- antimony pentafluoride (SbF5) [I4/m, #87]: ML-r2SCAN+rVV10 average linear thermal expansion coefficient at room temperature 29 ×10⁻⁶ K⁻¹
- amorphous Y53La47 oxide: ML-r2SCAN meta-GGA (remark: a learned potential made the glass) formation energy -3.4 eV atom⁻¹
- a-HfSiO4–Sb3Zr interface, with 7 interfacial O atoms per nm²: ML-r2SCAN meta-GGA (remark: a learned potential made the glass) work of separation W_sep without relaxation 1.9 J/m²
- RbNaSn2Br6 [R3]: ML-r2SCAN+rVV10 E_form -1.2 eV atom⁻¹
- non-crystalline Si0.47Zr0.35Al0.18O1.637N0.182: ML-r2SCAN+rVV10 (remark: a learned potential made the glass) formation energy -3.0 eV atom⁻¹
- non-crystalline As12Sb8Te80: ML-r2SCAN+D3 (remark: a learned potential made the glass) formation energy 0.1 eV atom⁻¹
- PbAl2S3(0001) surface [P-3m1, #164]: ML-r2SCAN meta-GGA surface energy σ 0.1 J/m²
- BaCu2GeS4 [P3_121, #152], N substitutional on S: ML-r2SCAN with HSE06 band edges (remark: further charges may be stable) (0/−) defect level above the top of the valence band 0.7 eV